Machine-learning estimates, not calculations

At the ML-estimated HSE06 level, the first-neighbour pair formed by Mn occupying one Hf site and N at a site normally held by O in monoclinic HfO2 in P21/c (remark: shallow levels aren't counted) shows a transition level above valence band (+4/+3) of 0.92 eV.